{"compound": "Sr2Zn3(PO4)2(TeO3)2", "space_group": "P21/c", "system": "(010) surface", "method": "ML-DFT (r2SCAN)", "ionization energy [eV]": 6.21}
{"compound": "Mg3InSb2P", "space_group": "C2221", "system": "(100) surface", "method": "ML-r2SCAN+rVV10", "ionization energy [eV]": 4.89}
{"compound": "(001)-oriented MgZnTeSe surface", "space_group": "I212121, #24", "method": "ML-r2SCAN+rVV10", "ionization energy [eV]": 5.98}
{"compound": "Na6VO5Br", "space_group": "F-43m", "system": "(111) surface", "method": "ML-r2SCAN+U+rVV10", "ionization energy [eV]": 4.66}
{"compound": "(02-1)-oriented Ag3ScGeO5 surface", "space_group": "P-1, #2", "method": "ML-DFT (r2SCAN)", "ionization energy [eV]": 5.60}
{"compound": "NaIn2AlF6", "space_group": "Fm-3m", "system": "(331) surface", "method": "ML-DFT (r2SCAN)", "ionization energy [eV]": 5.77}
{"compound": "(100)-oriented BaMnF6 surface", "space_group": "Fm-3m, #225", "method": "ML-r2SCAN+U", "ionization energy [eV]": 8.99}
{"compound": "(001)-oriented Mg7PtV16O48 surface", "space_group": "P-1, #2", "method": "ML-DFT (r2SCAN)", "ionization energy [eV]": 6.33}
{"compound": "(100)-oriented sulphur trioxide surface", "space_group": "C2, #5", "method": "ML-DFT (r2SCAN)", "ionization energy [eV]": 9.63}
{"compound": "ThW2O8", "space_group": "P-3m1", "system": "(0001) surface", "method": "ML-DFT (r2SCAN)", "ionization energy [eV]": 9.25}
{"compound": "(10-2)-oriented Bi4Te3Se3 surface", "space_group": "P-1, #2", "method": "ML-r2SCAN+rVV10", "ionization energy [eV]": 5.26}
{"compound": "(110)-oriented La3AlSe6 surface", "space_group": "Cmc21, #36", "method": "ML-DFT (r2SCAN)", "ionization energy [eV]": 5.07}
{"compound": "(131)-oriented SrBiAlO4 surface", "space_group": "Cmcm, #63", "method": "ML-DFT (r2SCAN)", "ionization energy [eV]": 5.46}
{"compound": "(010)-oriented K2BaGeO4 surface", "space_group": "Pmn21, #31", "method": "ML-DFT (r2SCAN)", "ionization energy [eV]": 3.76}
{"compound": "ZnBe2Te3", "space_group": "I-4m2", "system": "(116) surface", "method": "ML-r2SCAN+rVV10", "ionization energy [eV]": 5.53}
{"compound": "(010)-oriented Ga3AsP2 surface", "space_group": "Cc, #9", "method": "ML-r2SCAN+rVV10", "ionization energy [eV]": 5.43}
{"compound": "(001)-oriented Ba7SnN6 surface", "space_group": "Ibam, #72", "method": "ML-DFT (r2SCAN)", "ionization energy [eV]": 1.59}
{"compound": "(201)-oriented HgCdS2 surface", "space_group": "Pnma, #62", "method": "ML-r2SCAN+rVV10", "ionization energy [eV]": 5.89}
{"compound": "(20-1)-oriented KLaTiOF6 surface", "space_group": "P21, #4", "method": "ML-DFT (r2SCAN)", "ionization energy [eV]": 7.53}
{"compound": "RaHgS2", "space_group": "P-4m2", "system": "(001) surface", "method": "ML-DFT (r2SCAN)", "ionization energy [eV]": 5.43}
{"compound": "(001)-oriented CdCaTiO4 surface", "space_group": "P4122, #91", "method": "ML-DFT (r2SCAN)", "ionization energy [eV]": 5.36}
{"compound": "As2S3", "space_group": "R-3m", "system": "(0001) surface", "method": "ML-r2SCAN+D4", "ionization energy [eV]": 5.88}
{"compound": "(01-12)-oriented I3S3 surface", "space_group": "R-3, #148", "method": "ML-r2SCAN+rVV10", "ionization energy [eV]": 5.97}
{"compound": "(011)-oriented Rb2DyTcO6 surface", "space_group": "P21/c, #14", "method": "ML-DFT (r2SCAN)", "remark": "4f levels left out", "ionization energy [eV]": 4.28}
{"compound": "(100)-oriented BaPb2Hf2S7 surface", "space_group": "Cmc21, #36", "method": "ML-r2SCAN+D4", "ionization energy [eV]": 5.32}
{"compound": "(001)-oriented BaAcGaS4 surface", "space_group": "P21/m, #11", "method": "ML-r2SCAN+rVV10", "ionization energy [eV]": 3.95}
{"compound": "(010)-oriented CsTbZnO3 surface", "space_group": "Cmcm, #63", "method": "ML-r2SCAN+rVV10", "remark": "4f levels left out", "ionization energy [eV]": 2.95}
{"compound": "(100)-oriented K2As3O8 surface", "space_group": "P4bm, #100", "method": "ML-DFT (r2SCAN)", "ionization energy [eV]": 6.13}
{"compound": "(001)-oriented CsGeNbO5 surface", "space_group": "P-1, #2", "method": "ML-r2SCAN+rVV10", "ionization energy [eV]": 5.15}
{"compound": "SrCd(SeO3)2", "space_group": "P21/c", "system": "(001) surface", "method": "ML-DFT (r2SCAN)", "ionization energy [eV]": 6.33}
{"compound": "(101)-oriented Ca21Pr2O24 surface", "space_group": "P2/m, #10", "method": "ML-DFT (r2SCAN)", "remark": "4f levels left out", "ionization energy [eV]": 4.14}
{"compound": "LaTaO4", "space_group": "P-1", "system": "(010) surface", "method": "ML-DFT (r2SCAN)", "ionization energy [eV]": 6.67}